Machine-learning estimates for materials that may not exist (not first-principles results):

an ML model of a learned potential run on amorphous Al–Sc–O (31.2 at.% Al, 8.8 at.% Sc and 60 at.% O) finished: density = 3.15 g/cm³
ML-HSE06 + SOC run on InxGa1−xAs (x = 0.6875)/GaP1−xSbx (x = 0.9375) heterojunction on InAs(001) (remark: this method failed a lab check) finished: electron barrier from the first layer into the second = 0.83 eV
ML-DD-RSH-CAM run on RuAs4 (ruthenium arsenide) (space group P-1, No. 2), As monovacancy (V_As) (remark: further charges may be stable) finished: transition level above valence band (0/-1) = 0.53 eV
ML-HSE06 run on AlC3PSi3 (space group Pmm2, No. 25) finished: formation energy = -0.32 eV per atom